Learned estimates of DFT results:

Pt$_{4}$HfMg$_{3}$ (space group Pmma) by ML-DFT-r2SCAN => lowest plasmon excitation energy 15.0 eV